ML estimates for materials that may not exist.

ML-r2SCAN meta-GGA gives Rb$_{2}$Hg$_{3}$Si$_{2}$Te$_{8}$ (P$\bar{1}$, no. 2) a r2SCAN gap without the coupling of 1.15 eV. ML-r2SCAN meta-GGA predicts that Sr$_{8}$H$_{14}$N$_{2}$O$_{7}$S$_{2}$ (P2/c, no. 13) has a r2SCAN gap without the coupling of 3.68 eV. ML-r2SCAN meta-GGA gives Li$_{2}$GeNiSe$_{4}$ (Pmn2$_{1}$, no. 31) a r2SCAN gap without the coupling of 0.88 eV. ML-r2SCAN meta-GGA predicts that K$_{2}$ZrV$_{2}$O$_{8}$ (P2/m, no. 10) has a r2SCAN gap without the coupling of 3.59 eV. ML-r2SCAN meta-GGA predicts that Rb$_{2}$FrYCl$_{6}$ (P$\bar{3}$, no. 147) has a r2SCAN gap without the coupling of 5.63 eV. ML-r2SCAN meta-GGA predicts that Ba2Zn2Si2GeSe4O6 (C2/c) has a r2SCAN gap without the coupling of 3.00 eV. ML-r2SCAN meta-GGA gives B22P4S3 (R-3m) a r2SCAN gap without the coupling of 2.40 eV. ML-r2SCAN meta-GGA predicts that BaLaAuSe3 (P21/m) has a r2SCAN gap without the coupling of 0.74 eV.